Machine-learning estimates (not calculations)

compound	symmetry	case	functional	remark	result
AgTi2	Pmmn	-	ML-DFT-r2SCAN	-	permittivity at 633 nm (ε2) 28
HfMnF6	Fm-3m	-	ML-DFT-r2SCAN	-	hole density of states mass 20 m_e
orthorhombic PbBeBaSe4	Ama2	-	ML-r2SCAN+rVV10 and r2SCAN	-	highest polar longitudinal frequency 522 cm-1
rhombohedral SnCaN2	R-3m	-	ML-DFT-r2SCAN	-	electron mass (along c) 0.26 m_e
trigonal Tl2Fe4O9	P-3c1	at 300 K	ML-DFT-r2SCAN	-	four phonon percent of heat carrying phonons scattering 5.6
TaPd2/Ga2AsSb (110) Schottky contact	-	-	ML-r2SCAN with HSE06 band edges	this method failed a lab check	hole barrier 0.3 eV
Pm-3m HoMg(110) on P63/mmc PtSn(10-10)	-	-	ML-r2SCAN+rVV10	-	contact potential -0.7 eV
rhombohedral In2IrSc4	R-3m	-	ML-DFT-r2SCAN	-	lowest plasma frequency 2.2 eV
tetragonal RbP (rubidium monophosphide)	I41/a	at 300 K	ML-r2SCAN+rVV10	-	frequency below which heat is carried (90%) 84 cm-1
Cs3Bi2YS6	P1	-	ML-DFT-r2SCAN	-	r2SCAN gap without the coupling 2.3 eV
Ca4Bi2O	I4/mmm	Te on Bi's site, in the growth that favours it most	ML-r2SCAN+rVV10 with HSE06 band edges	further charges may be stable	formation energy with Fermi level at valence band top (charge +1) -0.9 eV
triclinic Zn2Au3Cu4	P-1	-	ML-DFT-r2SCAN	-	states at the Fermi level 0.26 per eV per atom